# Neural-network predictions (not first-principles results)

We ran ML-r2SCAN meta-GGA on Co₄CuH₃P₄ (P4/nmm) and found that its shear modulus is 66 GPa. We ran ML-r2SCAN meta-GGA on barium zinc indium silicide (BaZn₄In₈Si) (P4mm) and found that its shear modulus is 20.5 GPa. We ran ML-r2SCAN meta-GGA on Mg₂₁Ta₂Nb₃Ru₇ intermetallic (Pmmn) and found that its shear modulus is 42.4 GPa. When trigonal Cr₂K₃NaO₈ is calculated with ML-r2SCAN meta-GGA, the shear modulus is 18.5 GPa. We ran ML-r²SCAN+U+rVV10 on B₂O₁₀TiZn₅ (P321) and found that its shear modulus is 42.1 GPa. We ran ML-r2SCAN meta-GGA on Ni₂Cu₃Ga intermetallic (Cmcm) and found that its shear modulus is 61 GPa. When MoN₂O₈ (Pmn2₁) is calculated with ML-r2SCAN meta-GGA, the shear modulus is 7.2 GPa. When yttrium niobium tungsten nitride (Y₃Nb₃W₂N₇) (P4/mmm) is calculated with ML-r2SCAN meta-GGA, the shear modulus is 143 GPa. We ran ML-r2SCAN meta-GGA on lead molybdenum oxide (Pb₃Mo₂O₉) (R-3m) and found that its shear modulus is 30.2 GPa. When Cs₆Pb₂SSe₄ (R-3m) is calculated with ML-r²SCAN+rVV10, the shear modulus is 6.4 GPa. When Co₂O₁₅P₅ (P2/c) is calculated with ML-r²SCAN+U, the shear modulus is 33.6 GPa. When V₂CrRe intermetallic (P4/mmm) is calculated with ML-r2SCAN meta-GGA, the shear modulus is 114 GPa. When vanadium tungsten selenide (V₃WSe₈) (Cm) is calculated with ML-r²SCAN+rVV10, the shear modulus is 27.6 GPa. We ran ML-r²SCAN+U on potassium sodium cobalt oxide (K₃NaCo₂O₈) (Fdd2) and found that its shear modulus is 14.6 GPa. When Ca4ZrTiNi2Ge4 (P63/mmc) is calculated with ML-r²SCAN+rVV10, the shear modulus is 41.5 GPa. We ran ML-r2SCAN meta-GGA on CaNiGa (Pnma) and found that its shear modulus is 29.6 GPa. We ran ML-r²SCAN+U on CaGe₂O₆Zn (Imm2) and found that its shear modulus is 47.1 GPa. When Ca3LaN3 (Cmcm) is calculated with ML-r2SCAN meta-GGA, the shear modulus is 39.5 GPa. When LaTiNbIr₂ intermetallic (I-4m2) is calculated with ML-r2SCAN meta-GGA, the shear modulus is 46.5 GPa. We ran ML-r2SCAN meta-GGA on Ca₄InRhY₂Zr (P4/mmm) and found that its shear modulus is 21.9 GPa. When Cu4Si3 (I-4m2) is calculated with ML-r2SCAN meta-GGA, the shear modulus is 47.2 GPa. When magnesium chromium tin selenide (Mg₉Cr₈SnSe₂₀) (R3m) is calculated with ML-r2SCAN meta-GGA, the shear modulus is 26.0 GPa. When YPtGe2 (Immm) is calculated with ML-r2SCAN meta-GGA, the shear modulus is 58 GPa. When potassium aluminum oxide (K₅AlO₄) (Pbca) is calculated with ML-r2SCAN meta-GGA, the shear modulus is 16.1 GPa.